{"compound": "La3Cu6SnGe2", "space_group": "Pm", "system": "(010) surface plane", "method": "ML-DFT (LDA)", "electron work function [eV]": 3.77}